amorphous Tm0.7Y0.3O1.5 on GaN | ML-r2SCAN with hybrid band edges (remark: a learned potential made the glass; this method failed a lab check; 4f levels left out) | conduction band offset (Tm₀.₇Y₀.₃O₁.₅ relative to GaN) 1.36 eV
InP/a-Al₀.₅Si₀.₅O₀.₃₉N₀.₉₁ interface | ML-r2SCAN with hybrid band edges (remark: a learned potential made the glass; this method failed a lab check) | conduction band offset (Al₀.₅Si₀.₅O₀.₃₉N₀.₉₁ relative to InP) 2.63 eV
amorphous Lu2O3 on SiGe | ML-r2SCAN with hybrid band edges (remark: a learned potential made the glass; this method failed a lab check) | conduction band offset (Lu₂O₃ relative to SiGe) 2.07 eV
Si/a-Y₀.₈Zr₀.₂O₀.₉₇N₀.₄₂ interface | ML-r2SCAN with hybrid band edges (remark: a learned potential made the glass; this method failed a lab check) | conduction band offset (Y₀.₈Zr₀.₂O₀.₉₇N₀.₄₂ relative to Si) 1.13 eV
GaN/a-Ti₀.₉Y₀.₁O₁.₉₅ interface | ML-r2SCAN with hybrid band edges (remark: a learned potential made the glass; this method failed a lab check) | conduction band offset (Ti₀.₉Y₀.₁O₁.₉₅ relative to GaN) 0.66 eV
Si/a-B₀.₇Mg₀.₃O₁.₃₅ interface | ML-r2SCAN with hybrid band edges (remark: a learned potential made the glass; this method failed a lab check) | conduction band offset (B₀.₇Mg₀.₃O₁.₃₅ relative to Si) 2.78 eV
amorphous B0.8Ge0.2O1.6 on GaAs | ML-r2SCAN with hybrid band edges (remark: a learned potential made the glass; this method failed a lab check) | conduction band offset (B₀.₈Ge₀.₂O₁.₆ relative to GaAs) 3.29 eV
amorphous Ta0.6P0.4O2.5 on GaN | ML-r2SCAN with hybrid band edges (remark: a learned potential made the glass; this method failed a lab check) | conduction band offset (Ta₀.₆P₀.₄O₂.₅ relative to GaN) 1.85 eV